Surrogate-model predictions

According to ML-DFT-HSE06, interstitial Cl next to interstitial Li in C [Fd-3m] (remark: shallow levels aren't counted) has an E(+2/+1) - E_VBM of 1.38 eV.
According to ML-estimated DFT-HSE06, the Si-Ni pair (Siᵢ–Niᵢ) in elemental silicon (Si) (remark: shallow levels aren't counted) has an E(0/−1) - E_VBM of 1.04 eV.
According to estimated DFT-HSE06, the Cr-Re pair (Crᵢ–Re_Zr) in monoclinic zirconium oxide [No. 14] has a pair binding energy (neutral pair from neutral constituents, positive = bound) of 0.84 eV.
At the ML-DFT-HSE06 level, interstitial K next to interstitial Ni in bixbyite In2O3 [Ia-3] (remark: shallow levels aren't counted) shows an E(+3/+2) - E_VBM of 1.78 eV.